Learned estimates of DFT results for known or invented materials:

Compound; Symmetry; System; Theory; Result
In₅SiSe₄; I4/mmm; (001)-oriented surface; ML-RPBE; DFT (RPBE) adsorption energy for N* 1.2 eV
AcPSe; I4mm; (112)-oriented surface; an ML model of the study of adsorption in HSE06 (starting from r2SCAN's structures); E_ads of OH (HSE06) -0.8 eV
Ni₃GaSn₂; P6/mmm; (11-20)-oriented surface; an ML model of the study of adsorption in HSE06+D4 (starting from r2SCAN's structures); OH adsorption energy (HSE06+D4) -0.4 eV
Fe₂Co₅Ge; Pbam; (201)-oriented surface; ML-BEEF-vdW, on RPBE's structures; BEEF-vdW hydrogen adsorption energy E_ads -0.6 eV
CaMgAg₂Ga₂; P-3m1; (01-12)-oriented surface; an ML model of the study of adsorption in HSE06+D4 (starting from r2SCAN+rVV10's structures); HSE06+D4 adsorption energy of oxygen -1.3 eV
V₅P₃N; P6₃/mcm; (10-12)-oriented surface; ML-RPBE; DFT (RPBE) adsorption energy for S* -2.0 eV
La₂₃Se₃₂; P1; (100)-oriented surface; ML-r²SCAN; Ead of N using r²SCAN -1.4 eV
YCu₄Au; F-43m; (110)-oriented surface; an ML model of the study of adsorption in HSE06 (starting from r2SCAN's structures); E_ads of CO (HSE06) -1.4 eV
NiSi₂Sb; C2/m; (11-1)-oriented surface; ML-r²SCAN; Ead of Cl using r²SCAN -1.2 eV
CeAu2Ge2; C2/m; (20-1) surface; ML-r²SCAN; Ead of C using r²SCAN 3.2 eV
AcAg₃Te₃; R-3; (11-23)-oriented surface; ML-RPBE; adsorption energy of CO calculated with the RPBE functional -0.2 eV
IrTe₅; C2/m; (100)-oriented surface; an ML model of the study of adsorption in HSE06+D4 (starting from r2SCAN's structures); HSE06+D4 adsorption energy of hydrogen 0.0 eV
Ge₂SiSb₃; C2/m; (40-1)-oriented surface; ML-RPBE; adsorption energy of H₂O calculated with the RPBE functional -0.1 eV
NaAl₃; Pm-3m; (111)-oriented surface; ML-r²SCAN; Ead of F using r²SCAN -1.9 eV
Dy₄GeTe₃; I4/mmm; (100)-oriented surface; ML-r²SCAN; Ead of O using r²SCAN -1.5 eV
Ca2Mg3Ga2Rh4; I4/mmm; (100) surface; an ML model of the study of adsorption in HSE06 (starting from r2SCAN's structures); energy of sulfur adsorption with the Heyd–Scuseria–Ernzerhof (HSE06) functional -2.6 eV
PdSi; R-3m; (01-12) surface; an ML model of the study of adsorption in HSE06 (starting from r2SCAN's structures); E_ads of OH (HSE06) -1.0 eV
BaPd₃; Fm-3m; (111)-oriented surface; ML-r²SCAN; Ead of O using r²SCAN 0.2 eV
MgAg4Zn4; I4/mmm; (001) surface; ML-r²SCAN; Ead of H using r²SCAN 0.2 eV
ordered BaSn₁.₅Ge₀.₅; Pmm2; (121)-oriented surface; ML-RPBE; DFT (RPBE) adsorption energy for H* 0.0 eV
TiNb4Ge4; I4/m; (001) surface; ML-RPBE; DFT (RPBE) adsorption energy for O* -1.5 eV
Zr₅Sc₂C₄N₂; C2/m; (20-1)-oriented surface; ML-r²SCAN; Ead of H using r²SCAN -0.9 eV
CaLaMgSn₁₂Rh; Cmmm; (150)-oriented surface; ML-RPBE; DFT (RPBE) adsorption energy for O* -0.5 eV
CdLa₂O₄; P2₁; (10-1)-oriented surface; an ML model of the study of adsorption in HSE06+D4 (starting from r2SCAN's structures); HSE06+D4 adsorption energy of fluorine 0.6 eV
ThAuTi2; Cmcm; (112) surface; an ML model of the study of adsorption in HSE06+D4 (starting from r2SCAN's structures); HSE06+D4 adsorption energy of sulfur -3.8 eV
ordered CaGa₁.₇₅Al₀.₂₅O₄; P2₁; (10-1)-oriented surface; an ML model of the study of adsorption in HSE06+D4 (starting from r2SCAN's structures); CO adsorption energy (HSE06+D4) -0.7 eV
Mg₄Rh₃Zn; I4/mmm; (112)-oriented surface; ML-BEEF-vdW, on RPBE's structures; OH adsorption energy (BEEF-vdW) -1.2 eV
Mn3Al2C; P4132; (111) surface; ML-r²SCAN; Ead of O using r²SCAN -1.7 eV
MgMnCo₂C; P4/mmm; (103)-oriented surface; ML-RPBE; DFT (RPBE) adsorption energy for H* -0.6 eV
N₂B; P-3m1; (0001)-oriented surface; ML-r²SCAN; r2SCAN Ead(OH) 1.7 eV
BaNi₄B; P6/mmm; (0001)-oriented surface; ML-RPBE; DFT (RPBE) adsorption energy for O* -0.6 eV
technetium; P6₃/mmc; (20-23)-oriented surface; ML-RPBE; DFT (RPBE) adsorption energy for S* -2.6 eV